* Cs2PdI2Cl2 [Pmm2, #25]: ML-r²SCAN+rVV10 electron band mass 0.91 m_e
* Ba<sub>4</sub>HfTi<sub>3</sub>O<sub>12</sub> [I4mm, no. 107]: ML-r2SCAN electron band mass 0.80 m_e
* lithium triflate (LiCSO<sub>3</sub>F<sub>3</sub>) [P2<sub>1</sub>/c, no. 14]: ML-r²SCAN+rVV10 electron band mass 1.20 m_e
* samarium disilicate (Sm<sub>2</sub>Si<sub>2</sub>O<sub>7</sub>) [P2<sub>1</sub>/c, no. 14]: ML-r2SCAN electron band mass 0.62 m_e
* La5GaTe8 [I-4]: ML-r²SCAN+rVV10 electron band mass 0.63 m_e
* KV<sub>2</sub>PdBr<sub>8</sub> [Cm, no. 8]: ML-r²SCAN+U+rVV10 electron band mass 4.2 m_e
* Mn<sub>2</sub>PtI<sub>8</sub> [P-3m1, no. 164]: ML-r²SCAN+U+rVV10 electron band mass 1.34 m_e
* CCuVO<sub>4</sub>(OH) [Pnma, no. 62]: ML-r2SCAN electron band mass 8.6 m_e
* nickel dichromate (NiCr<sub>2</sub>O<sub>7</sub>) [Pa-3, no. 205]: ML-r²SCAN+U electron band mass 5.9 m_e
* KCaMoF6 [P-31c]: ML-r²SCAN+U electron band mass 0.70 m_e
* Cu<sub>7</sub>RuV<sub>8</sub>O<sub>32</sub> [P1, no. 1]: ML-r²SCAN+U electron band mass 5.9 m_e
* La<sub>2</sub>CuSnO<sub>6</sub> [P2<sub>1</sub>/c, no. 14]: ML-r²SCAN+U electron band mass 3.8 m_e